{"compound": "SrNi4Ge4", "space_group": "I4/m", "system": "(100) surface", "method": "ML-r2SCAN", "work function Φ [eV]": 3.2}
{"compound": "Sr3Ni2Fe2Sb4", "space_group": "P-3m1", "method": "ML-HSE06", "estimated band gap [eV]": 0.0}
{"compound": "PtN2S2", "space_group": "C2/m", "system": "P-on-N substitution", "method": "ML-HSE06", "remark": "further charges may be stable", "charge-state transition level (0/1-) referenced to the VBM [eV]": 2.3}
{"compound": "Cs2BrCl5(001) slab", "space_group": "P2_1/m", "method": "ML-r2SCAN+rVV10", "surface energy γ [J m-2]": 0.2}
{"compound": "AuSn/AlGaAs2 (001) contact", "method": "ML-r2SCAN", "areal energy density of the interface [J m-2]": 0.7}
{"compound": "In0.375Ga0.625As/GaAs0.1875Sb0.8125 on InP(001)", "method": "ML-HSE06 + spin-orbit coupling", "remark": "this method failed a lab check", "barrier height for electrons going from In0.375Ga0.625As to GaAs0.1875Sb0.8125 [eV]": 0.7}
{"compound": "Ba24RuV7O40", "space_group": "Imm2", "system": "at 300 K", "method": "ML-r2SCAN+U", "lattice thermal conductivity without isotope scattering [W m-1 K-1]": 1.2}
{"compound": "single-layer indium monoselenide on a vanadium ditelluride electrode", "method": "ML-r2SCAN+rVV10", "work per unit area to rigidly separate the interface [J m-2]": 0.2}
{"compound": "CaAgScO3", "space_group": "P21/m", "method": "ML-r2SCAN", "electron effective mass m* [m_e]": 0.8}
{"compound": "Cu", "space_group": "Fm-3m", "system": "dilute Ru solute", "method": "ML-r2SCAN", "dissolution energy from the elemental solute [eV]": 1.1}
{"compound": "Fe2Pt2Ir", "space_group": "C2/m", "method": "ML-r2SCAN", "intraband plasma frequency [eV]": 3.8}
{"compound": "amorphous Ge11As4S85", "method": "ML-r2SCAN+D3", "remark": "a learned potential made the glass", "energy of formation per atom [eV/atom]": -0.1}
{"compound": "nickel (111)/magnesium tungstate (010) (wolframite type) stack", "method": "ML-r2SCAN+rVV10 with HSE06 band edges", "Ec − EF at the interface [eV]": 0.8}
{"compound": "barium fluoride (111)/rhombohedral germanium telluride (11-20)", "method": "ML-r2SCAN+rVV10", "remark": "this method failed a lab check", "work of interfacial separation [J m-2]": 0.3}
{"compound": "Ag6SeF12", "space_group": "R-3", "method": "ML-r2SCAN", "estimated band gap [eV]": 0.0}
{"compound": "amorphous Ta47Pb31Ti22 oxide", "method": "ML-r2SCAN+rVV10", "remark": "a learned potential made the glass", "density (d) [g cm⁻³]": 7.3}